Predictions of a model fitted to DFT for known or invented materials:

Task: estimate the ML-r²SCAN result for orthorhombic TcLa2S3O14 (space group Fddd, #70).
Answer: lattice vibrational free energy at 200 K 76 meV atom⁻¹

Task: estimate the ML-r²SCAN+U result for BiPbSbO6 (space group P42nm).
Answer: lattice vibrational free energy at 200 K 43 meV atom⁻¹

Q: What does ML-r²SCAN give for cubic Al2Sr3Si3O12 (space group Ia-3d, #230)?
A: The lattice vibrational free energy at 200 K is 77 meV atom⁻¹.

Task: estimate the ML-r²SCAN+rVV10 result for KAuI4 (space group C2/c).
Answer: lattice vibrational free energy at 200 K -36 meV atom⁻¹

Q: What does ML-r²SCAN give for orthorhombic BiZnReO6 (bismuth zinc rhenium oxide) (space group P2_12_12, #18)?
A: The lattice vibrational free energy at 200 K is 47 meV atom⁻¹.

Q: What does ML-r²SCAN give for Sr2S3 (space group Fdd2)?
A: The lattice vibrational free energy at 200 K is 7 meV atom⁻¹.

Task: estimate the ML-r²SCAN result for tetragonal HfScTe (hafnium scandium telluride) (space group P4/nmm, #129).
Answer: lattice vibrational free energy at 200 K -2 meV atom⁻¹

Q: What does ML-r²SCAN give for cubic Ni2AlMnCa3Sr11 (space group Fm-3m, #225)?
A: The lattice vibrational free energy at 200 K is -25 meV atom⁻¹.

Task: estimate the ML-r²SCAN result for hexagonal Sc2RuAl3 intermetallic (space group P6_3/mmc, #194).
Answer: lattice vibrational free energy at 200 K 28 meV atom⁻¹

Task: estimate the ML-r²SCAN result for trigonal Na4UO11C3 (space group P-3, #147).
Answer: lattice vibrational free energy at 200 K 75 meV atom⁻¹

Task: estimate the ML-r²SCAN result for Hf3B4 (space group Immm).
Answer: lattice vibrational free energy at 200 K 63 meV atom⁻¹

Q: What does ML-r²SCAN give for triclinic Ag2W2O7 (silver tungsten oxide) (space group P-1, #2)?
A: The lattice vibrational free energy at 200 K is 45 meV atom⁻¹.